Values estimated by a neural network for known or invented materials (not calculations):

[ML-r²SCAN] CaRhAg(101) surface (space group Imma): work function = 2.76 eV
[ML-GGA-PBEsol] CePa3C4(111) surface (space group P4/mmm): work function = 2.51 eV
[ML-r²SCAN] BaYTi2N4(111) surface (space group P2/m): work function = 1.89 eV
[ML-r2SCAN+rVV10] LiBi2Te4 (space group P-3m1), (11-20) surface: work function = 4.76 eV
[ML-r²SCAN] Ba3Cu4Zn2(001) surface (space group C2/m): work function = 2.32 eV
[ML-r²SCAN] Mn7S4(110) surface (space group P-43m): work function = 3.85 eV
[ML-r2SCAN+rVV10] CoRu3 (space group Pmmn), (011) surface: work function = 4.81 eV
[ML-r²SCAN] NRu(211) surface (space group Pm-3m): work function = 4.82 eV